## V4SiN2As (space group P-6m2)
ML-DFT-r2SCAN results
interband ε2 (1.25 eV): 38.4

## Pb12Zn3Cs2O21 (space group R3)
ML-DFT-r2SCAN results
elastic constant (C44): 24.8 GPa

## ZrY2Rb2S6 (space group Cm)
ML-DFT-HSE06 results
estimated band gap with spin-orbit coupling: 2.75 eV

## CaLa2Se4 (space group Cmcm)
ML-r2SCAN+rVV10 results
distance to the next conduction band: 0.13 eV

## C6H3BrB2O5 (space group P21)
ML-r2SCAN + spin-orbit coupling results
conduction spin splitting: 0.0 meV

## RhY3O (space group C2)
ML-DFT-r2SCAN results
reflectance (550 nm): 41.8 %

## AgTiNbO5 (space group P21/c)
ML-r2SCAN shifted to the HSE06 gap results
refractive index at 589 nm (along c): 2.29

## Pt2Cu2CrCaO6 (space group Cm)
ML-r2SCAN+U results
magnetisation: 0.009 T